Estimated by a model fitted to DFT

Crystal  Symmetry  System  Theory  Remark  Result
SiC  P63mc  As migration by the vacancy mechanism, 4H, on Si's site, paired with a vacancy of Si, charge -1  surrogate HSE06  -  migration barrier 4.06 eV
zincblende Si0.5Ge0.5  -  Ga-on-Si substitution complexed with Mn at an interstitial site, long-range-ordered alloy  ML-HSE06  -  binding energy of the complex for (Ga_Si-Mn_i)⁰ from Ga_Si⁻¹ + Mn_i⁺¹ (energy cost of separating the pair) 0.51 eV
periclase (magnesia)  -  Mg vacancy complexed with a Mg vacancy  ML-estimated HSE06  shallow levels aren't counted  transition level ε(-1/-2) measured from the VBM 1.35 eV
ZrO2  P21/c  Si migration by the interstitial mechanism, monoclinic, charge 0  surrogate r²SCAN  -  migration barrier 2.26 eV
zircon-type hafnium orthosilicate  -  Mg-on-Hf substitution complexed with Ni at an interstitial site  ML-estimated HSE06  -  binding energy of the complex for (Mg_Hf-Ni_i)⁻² from Mg_Hf⁻² + Ni_i⁰ (energy cost of separating the pair) 0.53 eV
monoclinic HfO2  P21/c  As on Hf's site next to a vacancy of Hf  estimated HSE06  -  binding energy of the complex for neutral defects (energy cost of separating the pair) 2.46 eV
α-gallium(III) nitride  -  Ga vacancy complexed with a N interstitial  ML-predicted HSE06  -  binding energy of the complex for (V_Ga-N_i)⁻² from V_Ga⁻² + N_i⁰ (energy cost of separating the pair) 3.19 eV
carbon  No. 227  substitutional Sb complexed with Cr at an interstitial site  ML-estimated HSE06  shallow levels aren't counted  transition level ε(+1/0) measured from the VBM 3.37 eV